This document contains no calculations or measurements, only machine-learned estimates of what each named method would give. Some random noise has been added.

Modelling Na at an interstitial site added to a monovacancy with four Sb substituted in its first shell in Ge (remark: all defects neutral) with ML-HSE06, one finds that the stepwise interstitial binding energy is 0.9 eV.
The ML-HSE06 prediction for the defect-pair binding energy of SiGe containing a single Na interstitial and Mn substituting for Ge as nearest neighbours (remark: all defects neutral) is 1.35 eV.
The ML-HSE06 interstitial-to-cluster binding energy for the N_i defect added to a cluster of two Mg substituted next to a vacancy in silicon (remark: all defects neutral) is 3.88 eV.
For Sr on the Si sublattice as a nearest neighbour of Be substituting for Ge in SiGe (F-43m), the neutral-pair binding energy at the ML-HSE06 level of theory is about 2.1 eV.
Property: stepwise interstitial binding energy; system: the complex formed when interstitial H joins a vacant site bordered by three Mg in substitutional positions in Si (Fd-3m) (remark: all defects neutral); ML-HSE06 value: 2.2 eV.
As for S on the Ge sublattice in the first coordination shell of substitutional Ga on the Si site in SiGe, ordered as zinc blende (the real alloy is random), the pair binding strength (energy by which the neutral pair lies below its separate neutral constituents) with ML-HSE06 comes out at about 1.68 eV.
